Machine-learned estimates follow: all values approximate what the named method would give, and none is a calculation or measurement. Some random noise has been added.

In the case of the 1NN complex of an interstitial O atom with substitutional Fe on the Ga site in InGaZnO4, the pair dissociation energy (energy needed to split the neutral pair into isolated neutral defects) from ML-predicted HSE06 is 0.5 eV.
Checked the ML-predicted HSE06 total vacancy-dopant binding energy for the vacancy-centred BeInV cluster in germanium (remark: all defects neutral) and got 1.7 eV.
Q: What is the ML-predicted r2SCAN+rVV10 relaxed separation work for X2 oxyorthosilicate-type Y2SiO5(-111) coated with Au(111), with 4.0 atoms of O per square nanometre at the boundary (remark: this method failed a lab check: a work of adhesion's change between two substrates)? A: 1.08 J/m2.
What does ML-predicted HSE06 give for the pairwise binding energy of Ca on the Ge sublattice next to the V_Ge defect in rutile GeO2 (remark: all defects neutral)? 0.65 eV.
ML-predicted HSE06 pair stabilization energy (energy saved by combining two neutral defects into a neutral complex) for a single Cl interstitial and B at a site normally held by Zn in adjacent positions in the ZnS (F-43m) lattice: about 3.72 eV.
Checked the ML-predicted HSE06 interstitial detachment energy (cost of moving the added interstitial far from the cluster, all species neutral) for Ge (Fd-3m) containing Hf at an interstitial site attached to a cluster of two S substituted next to a vacancy and got about 3.3 eV.
The ML-predicted r2SCAN relaxed work of separation (impurity left on the energetically preferred surface) for Al(111) on B-ended aluminium diboride-type HfB2(0001) with Mg at an areal density of 10.1 nm^-2 where the two meet (remark: not checked against measurements) is 1.46 J/m2.
Property: interface segregation energy (lowest-energy interface site minus semiconductor bulk site); system: a substitutional Se atom at an interface site in the Cr3Si (A15)/Si(001) stack (remark: an idealized interface); ML-predicted r2SCAN value: about -2.06 eV.
Entry for the vanadium-on-Si substitution and the Sb_N substitutional defect on neighbouring sites in β-Si3N4 (remark: all defects neutral): ML-predicted HSE06 defect-pair binding energy = 0.9 eV.
Note that the ML-predicted HSE06 binding energy for monolayer WSe2 with an extra Cl atom on the monolayer sitting right next to a single Hf adatom (remark: all defects neutral) is 3.48 eV.
